These calculated values have been blurred a little, so none is exact.

The approximate PBE0 number for the transition level above valence band (-1/-3) of Ti on Hf's site next to a vacancy of Si in HfSiO4 (I41/amd) (remark: Ti_Hf–v_Si can rearrange into a lower defect) is about 3.3 eV.
We consider P on Si's site next to a vacancy of C in 3C-SiC (F-43m), for which the approximate HSE06 transition level above valence band (+1/0) is about 1.92 eV.
If you need the conduction band offset (Si less Si0.75Ge0.25) for the interface of Si on Si0.75Ge0.25(001) (remark: the alloy is an ordered stand-in), approximate HSE06 gives -0.16 eV.
With approximate r2SCAN (VASP, unrelaxed, k points: 4), the segregation energy from the bulk for B_Ge at the a-Ti₀.₅₀(Si,Ge)0.50/Si₀.₅Ge₀.₅ contact (plane 5, site 3, 1 Ge + 3 Si neighbours, sample 4) is -0.31 eV.
Evaluating the transition level above valence band (0/-1) for the F–Al complex (FO–AlHf) in monoclinic hafnium zirconate (Pc, chemically ordered alloy) with approximate PBE0 gives 6.13 eV.
For the top of the highest hop in which the guest moves of Ru migration by the vacancy mechanism in Al (Fm-3m, fcc, on Al's site, paired with a vacancy of Al), approximate r²SCAN yields 2.23 eV.
